1. Fm-3m LiI(100) on Cm AlGa3N4(010) [wurtzite (11-20)]: ML-r²SCAN+rVV10 with HSE06 band edges valence offset (film less substrate) 0.00 eV
2. Nb2Pb (Pnma), (301) surface: ML-r²SCAN work function 4.15 eV
3. Ge/MgS$_{1-x}$Te$_x$ (x = 0.125) heterojunction on a (110) In$_{0.1875}$Al$_{0.8125}$P substrate: ML-HSE06 + SOC (remark: this method failed a lab check) electron barrier from the first layer into the second 0.32 eV
4. GaAs$_{1-x}$Sb$_x$ (x = 0.875)/In$_{0.125}$Al$_{0.375}$Ga$_{0.5}$As$_{0.1875}$Sb$_{0.8125}$ heterojunction on a (001) In$_{0.6875}$Ga$_{0.3125}$As substrate: ML-HSE06 + SOC (remark: this method failed a lab check) electron barrier from the first layer into the second 0.24 eV
5. orthorhombic La$_2$HgZnS$_5$ (Cmc2$_1$, no. 36): ML-r²SCAN hole mass 1.08 m_e
6. rhombohedral KTmS$_2$ (R$\bar{3}$m, no. 166): ML-r²SCAN (remark: 4f levels left out) estimated band gap 2.73 eV
7. tetragonal MoSi$_2$ (001)/rhombohedral GeSb$_2$Te$_4$ (0001) Schottky contact: ML-r²SCAN+rVV10 with HSE06 band edges (remark: this method failed a lab check) electron barrier -0.05 eV
8. Y4Sn2NF (Pmn21), (110) surface: ML-r²SCAN adsorption energy of H by r2SCAN -0.77 eV
9. LaPb2 (I4/mmm), (001) surface: ML-RPBE adsorption energy of OOH by RPBE 2.65 eV
10. α-NaFeO2-type KBiS$_2$, substitutional Ni on the Bi site (Ni$_{\mathrm{Bi}}$), in the growth regime where the defect forms most readily: ML-r²SCAN+rVV10 with HSE06 band edges (remark: further charges may be stable) formation energy with Fermi level in mid gap 1.19 eV
11. crystalline NbC on amorphous HfSiO4 with 2 O/nm² between them: ML-r²SCAN (remark: a learned potential made the glass) unrelaxed work of separation 1.99 J/m²
12. Ca3Al2Se3O3 (P1): ML-HSE06 electronic permittivity 4.13
13. AsIO5 (Cc): ML-r²SCAN electronic permittivity by r2SCAN 4.02
14. fcc Pt (111)/orthorhombic Sc$_2$S$_3$ (001) interface: ML-r²SCAN+rVV10 (remark: this method failed a lab check) work of separation 1.66 J/m²
15. LaPd3 on ZnS(001): ML-r²SCAN interface energy -0.30 J/m²
16. trigonal Ir$_3$Be$_2$Al(10$\bar{1}$2) (P$\bar{3}$m1, no. 164): ML-r²SCAN work function 5.04 eV
17. TbIr3B2 (P6/mmm): ML-r²SCAN energy of formation -0.75 eV per atom
18. monoclinic Sc$_4$N$_2$SeS$_2$ (C2/m, no. 12), temp. 300 K: ML-r²SCAN isotopically pure lattice thermal conductivity 8.5 W/(m K)
19. SiO$_2$/HfO$_2$ (amorphous, oxide dipole layer with Lu/Ta = 50/50): ML-r²SCAN (remark: a learned potential made the glass; this method failed a lab check; the HfO2 is largely crystalline) threshold shift -0.075 V
20. orthorhombic HgCd$_3$In$_2$As$_2$Se$_4$(110) (Pmn2$_1$, no. 31): ML-r²SCAN surface energy 0.34 J/m²
21. orthorhombic Y$_{12}$Co$_8$CuAg$_3$ (Pbca, no. 61): ML-r²SCAN estimated band gap 0.00 eV
22. a-Al$_{0.51}$W$_{0.49}$O$_x$: ML-r²SCAN+rVV10 (remark: a learned potential made the glass) density 4.76 g/cm³
23. GdSnBTe2S8 (P21): ML-GW (G₀W₀@r²SCAN) estimated band gap 2.06 eV
24. tetragonal Nb$_5$B$_3$ (I4/mcm, no. 140), neutral vacant Nb site (Vac$_{\mathrm{Nb}}$), Nb-rich: ML-r²SCAN defect formation energy 3.67 eV